A fitted model's guesses for real and hypothetical materials (not first-principles results).

ML-r²SCAN predicts that La6Mn3Sb2O20 [#6] has a mean electron mass of 2.35 m_e. ML-r2SCAN+U+rVV10 predicts that VMo3O11F [P1] has a mean electron mass of 1.76 m_e. ML-r²SCAN gives Sr7Ca3Ni2O12 [P-1] a mean electron mass of 10.5 m_e. ML-r²SCAN gives GdCu2InO4 [#164] a mean electron mass of 0.50 m_e. ML-r2SCAN+rVV10 predicts that SrIn2F2Cl2 [#12] has a mean electron mass of 0.60 m_e. ML-r2SCAN+rVV10 gives Cs2Li2TiSe4 [#21] a mean electron mass of 1.76 m_e. ML-r²SCAN gives K3Rb10ThF17 [#5] a mean electron mass of 0.56 m_e. ML-r2SCAN+U predicts that Mn4SF6 [#1] has a mean electron mass of 0.55 m_e. ML-r²SCAN predicts that ordered BaCa2Al0.5Ga1.5O6 [#11] has a mean electron mass of 0.46 m_e. ML-r2SCAN+rVV10 predicts that ordered Ba0.5Ca2.5P2 [#12] has a mean electron mass of 0.70 m_e. ML-r2SCAN+rVV10 gives C8H24Cl4N2Pd [#136] a mean electron mass of 4.2 m_e. ML-r2SCAN+rVV10 gives (NH3OH)B3H2O2N9 [#1] a mean electron mass of 12.4 m_e. ML-r2SCAN+U predicts that MgNiF4 [#109] has a mean electron mass of 10.7 m_e. ML-r²SCAN predicts that TmAgMo2O8 [#13] has a mean electron mass of 2.8 m_e. ML-r²SCAN gives CsSb(PO4)2 [#147] a mean electron mass of 1.20 m_e. ML-HSE06 + spin-orbit coupling predicts that Hg2BeSe2S [#36] has a mean electron mass of 0.125 m_e. ML-r²SCAN predicts that KLi2PaS4 [P2/m] has a mean electron mass of 9.2 m_e. ML-r2SCAN+rVV10 gives Rb3LaY2Se6 [#12] a mean electron mass of 0.58 m_e. ML-r2SCAN+rVV10 predicts that KSb(N2HSe2)(CN)2 [#14] has a mean electron mass of 1.43 m_e. ML-r²SCAN predicts that Ge2B2O7 [#2] has a mean electron mass of 0.52 m_e. ML-r2SCAN+rVV10 gives C17H20AlNTe [#2] a mean electron mass of 5.3 m_e. ML-r²SCAN gives barium metaphosphate [#162] a mean electron mass of 0.56 m_e. ML-r2SCAN+rVV10 gives B2SO6 [#72] a mean electron mass of 0.66 m_e. ML-r²SCAN predicts that Cs2Cr2O7 [#15] has a mean electron mass of 20.3 m_e. ML-r2SCAN+rVV10 predicts that SrCaZn3C2O9 [#14] has a mean electron mass of 0.54 m_e. ML-r²SCAN gives CaZnH4 [#63] a mean electron mass of 0.61 m_e. ML-r2SCAN+rVV10 gives H5S5O2F5 [#8] a mean electron mass of 3.1 m_e. ML-r2SCAN+U gives Li2CoGa2O6 [#12] a mean electron mass of 10.6 m_e. ML-r2SCAN+U predicts that magnesium selenate [#31] has a mean electron mass of 0.50 m_e. ML-r²SCAN predicts that Cu2ZrTe2Si [#35] has a mean electron mass of 0.61 m_e. ML-r2SCAN+rVV10 gives Fr2NaYbCl6 [#225] a mean electron mass of 21.1 m_e. ML-r²SCAN gives Sr4Bi2O9 [#14] a mean electron mass of 0.54 m_e.